# Neural-network predictions for possibly hypothetical materials

ML-r2SCAN meta-GGA predicts that ordered Mg$_{0.5}$Cd$_{0.5}$S [Pmc2$_1$, #26] has a m*$_{DOS}$ (electrons) of 0.24 m0.

ML-r2SCAN meta-GGA predicts that CuScSnS3 [Pnma] has a m*$_{DOS}$ (electrons) of 2.1 m0.

ML-r2SCAN meta-GGA predicts that Cs$_2$ZnPF$_6$ [P$\bar{3}$m1, #164] has a m*$_{DOS}$ (electrons) of 3 m0.

ML-r²SCAN+rVV10 predicts that TlLi2NpBr8 [P-3] has a m*$_{DOS}$ (electrons) of 7 m0.

ML-r²SCAN+rVV10 gives CsBr$_7$ [C222, #21] a m*$_{DOS}$ (electrons) of 4 m0.

ML-r²SCAN+rVV10 predicts that Rb$_2$Nb$_2$As$_2$S$_{11}$ [P2$_1$/m, #11] has a m*$_{DOS}$ (electrons) of 3 m0.

ML-r²SCAN+rVV10 predicts that Na3CeNp2Se6 [C2/m] has a m*$_{DOS}$ (electrons) of 0.8 m0.

ML-r2SCAN meta-GGA gives Rb2Ca2NpO6 [C2/m] a m*$_{DOS}$ (electrons) of 15 m0.

ML-r2SCAN meta-GGA gives Rb$_2$YFeGe$_4$O$_{12}$ [C2/c, #15] a m*$_{DOS}$ (electrons) of 19 m0.

ML-r²SCAN+rVV10 predicts that MnH25C20N9O6 [P21] has a m*$_{DOS}$ (electrons) of 8 m0.

ML-r2SCAN meta-GGA gives Rb3Al4Zn3AgHgF24 [P-1] a m*$_{DOS}$ (electrons) of 0.9 m0.

ML-r2SCAN meta-GGA gives Sr9U6Co2SN20 [P-1] a m*$_{DOS}$ (electrons) of 8 m0.

ML-r2SCAN meta-GGA gives Tl$_2$SrO$_2$ [P6$_3$/mmc, #194] a m*$_{DOS}$ (electrons) of 0.9 m0.

ML-r2SCAN meta-GGA predicts that Li$_4$HfZrZn$_2$F$_{16}$ [C2/c, #15] has a m*$_{DOS}$ (electrons) of 10 m0.

ML-r2SCAN meta-GGA predicts that Na7TeSeI2Cl [P1] has a m*$_{DOS}$ (electrons) of 0.3 m0.

ML-r²SCAN+rVV10 gives CsRbNb$_2$O$_{12}$ [P$\bar{3}$m1, #164] a m*$_{DOS}$ (electrons) of 10 m0.

ML-r²SCAN+U predicts that BaNiCr$_2$O$_8$ [P1, #1] has a m*$_{DOS}$ (electrons) of 9 m0.

ML-r2SCAN meta-GGA predicts that PbSr$_2$S$_4$ [P$\bar{1}$, #2] has a m*$_{DOS}$ (electrons) of 1.1 m0.

ML-r²SCAN+U predicts that Ba2CoSi2O7 [P-421m] has a m*$_{DOS}$ (electrons) of 1.5 m0.

ML-r²SCAN+rVV10 gives C$_7$H$_8$CuMn$_4$S$_2$ [P$\bar{1}$, #2] a m*$_{DOS}$ (electrons) of 5 m0.

ML-r²SCAN+U+rVV10 gives Li2CaHgI6 [No. 1] a m*$_{DOS}$ (electrons) of 1.1 m0.

ML-r2SCAN meta-GGA predicts that K$_9$Rb$_3$Ca$_2$La$_2$Sc$_6$S$_{20}$ [P$\bar{1}$, #2] has a m*$_{DOS}$ (electrons) of 3 m0.

ML-r²SCAN+U gives Li$_4$InNpO$_6$ [P$\bar{1}$, #2] a m*$_{DOS}$ (electrons) of 13 m0.

ML-r²SCAN+rVV10 predicts that MgZn$_3$TeS$_3$ [Pmn2$_1$, #31] has a m*$_{DOS}$ (electrons) of 0.21 m0.

ML-r²SCAN+rVV10 predicts that NaRb$_3$Li$_2$Br$_6$ [C2/m, #12] has a m*$_{DOS}$ (electrons) of 0.4 m0.

ML-r2SCAN meta-GGA gives CsUVO$_6$ [P2$_1$/c, #14] a m*$_{DOS}$ (electrons) of 13 m0.

ML-r2SCAN meta-GGA gives InAgF$_6$ [R$\bar{3}$, #148] a m*$_{DOS}$ (electrons) of 20 m0.

ML-r²SCAN+U+rVV10 gives Lu$_2$TlCoCl$_8$ [P$\bar{1}$, #2] a m*$_{DOS}$ (electrons) of 13 m0.

ML-r²SCAN+rVV10 predicts that IRbYAs [P21/m] has a m*$_{DOS}$ (electrons) of 1.1 m0.

ML-r2SCAN meta-GGA predicts that K$_3$NaHfSiF$_{12}$ [P312, #149] has a m*$_{DOS}$ (electrons) of 0.6 m0.

ML-r²SCAN+U predicts that Mg2O(PO4) [C2/c] has a m*$_{DOS}$ (electrons) of 8 m0.

ML-r²SCAN+rVV10 predicts that PbScO2Cl [I4mm] has a m*$_{DOS}$ (electrons) of 0.7 m0.